Machine-learned estimates follow: all values approximate what the named method would give, and none is a calculation or measurement. Some random noise has been added.

Based on ML-r2SCAN, the dopant segregation energy for interstitial Co at the SiGe(001) face beneath a layer of EuSi2 (ThSi2 type) (remark: an idealized interface) is estimated at -2.12 eV.
What does ML-r2SCAN give for the interfacial dopant segregation energy of amorphous Al0.6Ti0.4O1.7 on Si(001) with an interstitial Ti atom at the interface (remark: an idealized interface; a learned potential made the glass)? -0.9 eV.
The value we adopt for the ML-r2SCAN interface segregation energy of the Ta interstitial at the interface of FeGe on Ge(110) (remark: an idealized interface) is -4.3 eV.
Evaluating the segregation energy (energy change on moving the dopant from inside the semiconductor to its most stable interface site) for the Na_i defect located at the Si3Ge(001)/amorphous Sc2O3 boundary (remark: an idealized interface; a learned potential made the glass) with ML-r2SCAN gives about -3.0 eV.
For the energy of segregation (dopant at the optimal interface site minus dopant in the semiconductor) for the Se-on-Si substitution located at the Si(001)/HfB2 boundary (remark: an idealized interface), the ML-r2SCAN value is -2.8 eV.
For substitutional N on the Si site at the interface between ZrAs (relaxed from COD 9008970) and Si(111) (remark: an idealized interface), the interfacial segregation energy at the ML-r2SCAN level of theory is -1.2 eV.
With exchange and correlation described by ML-r2SCAN, the dopant segregation energy (best interface site relative to the semiconductor interior, negative if the interface is preferred) for an extra Zr atom between lattice sites at the interface of Si(110) with an overlayer of HfGe2 (C49) (remark: an idealized interface) is -1.92 eV.
Evaluating the segregation energy per atom (most stable interface position minus a position inside the semiconductor) for the As-on-Si substitution sitting between the ScNi film and the Si(001) surface (remark: an idealized interface) with ML-r2SCAN gives -1.3 eV.
Modelling Pd at an interstitial site at the buried interface of TiSi2 (C54)-covered SiGe(110) (remark: an idealized interface) with ML-r2SCAN, one finds that the segregation energy (final minus initial energy as the dopant leaves the semiconductor interior for the best interface site) is about -1.6 eV.
The segregation energy for the amorphous Ta0.7La0.3O2.2/Si(001) heterointerface hosting one Cr atom in an interstitial position (remark: an idealized interface; a learned potential made the glass), according to ML-r2SCAN, is about 0.1 eV.
The ML-r2SCAN value of the interface segregation energy for Hf5Sn3 (relaxed from COD 1523285) on SiGe(110) with an interstitial O atom at the interface (remark: an idealized interface) is -2.1 eV.
